Surrogate-model predictions

With ML-estimated HSE06, we obtain for the nearest-neighbour configuration of one Co atom in an interstitial position and substitutional Y on the Zr site in monoclinic ZrO2 (remark: shallow levels aren't counted) a E(0/-1) − E_VBM of 4.15 eV. With ML-HSE06, we obtain for Bi on Si's site next to interstitial Fe in silicon (remark: shallow levels aren't counted) a +2/+1 level, VBM-referenced of 0.33 eV. With ML-HSE06, we obtain for Cu on Hf's site next to interstitial F in m-HfO2 (remark: shallow levels aren't counted) a position of the -1/-2 level above the VBM of 1.65 eV. Calculations on the complex formed by the vanadium interstitial and Co incorporated on the C sublattice in 4H-SiC with ML-HSE06 hybrid DFT (remark: shallow levels aren't counted) yield a transition level above valence band (+3/+2) of 0.13 eV.